Estimates from a network trained on simulations (not first-principles results).

We ran ML-r²SCAN on crystalline CoTaN2 on an a-SiO2 substrate (remark: a learned potential made the glass; this method failed a lab check) and found that its effective work function is 4.2 eV.
When Pt3Sn(111)/TiO2(001) (brookite structure) is calculated with ML-r²SCAN+rVV10 with HSE06 band edges, the electron barrier is 0.9 eV.
We ran ML-r²SCAN on monoclinic BaMg3Si4O12 (C2) and found that its mean linear thermal expansion at 300 K is 8 ppm/K.
When amorphous titanium aluminum oxide (Al/(Ti+Al) = 0.16) is calculated with ML-r²SCAN+rVV10 (remark: a learned potential made the glass), the Young's modulus is 130 GPa.
We ran ML-r²SCAN+rVV10 with HSE06 band edges on orthorhombic BiInO3(010)/tetragonal CuAlTe2(110) and found that its valence offset (film less substrate) is -2.1 eV.
We ran ML-HSE06 + SOC on Al0.6875Ga0.3125N/In0.3125Al0.3125Ga0.375N on AlN(0001) (remark: this method failed a lab check) and found that its hole barrier from the first layer into the second is -0.8 eV.
We ran ML-r²SCAN+U on monoclinic Mn3(HAsO4)4·4H2O (P2_1/c) and found that its formation energy is -1.4 eV per atom.
We ran ML-r²SCAN+rVV10 on amorphous Si-Zr-O-N (cation ratio Si:Zr = 92:8, N/(N+O) = 0.3) (remark: a learned potential made the glass) and found that its Young's modulus is 115 GPa.
We ran ML-r²SCAN+rVV10 with HSE06 band edges on trigonal Sb2Te(0001) on top of tetragonal BaTiO3(110) (remark: this method failed a lab check) and found that its electron barrier is 0.6 eV.
We ran ML-r²SCAN on orthorhombic HfNiB2 (Pnma) and found that its shear modulus is 173 GPa.
When ZnMgS (37.5% Zn)/InAlP (31.25% In) (substrate: Ge(110)) is calculated with ML-HSE06 + SOC (remark: this method failed a lab check), the electron barrier from the first layer into the second is -0.2 eV.
We ran ML-r²SCAN+rVV10 with HSE06 band edges on Fddd TiSi2(010) on R-3 CaSnO3(0001) (remark: this method failed a lab check) and found that its electron barrier is 0.3 eV.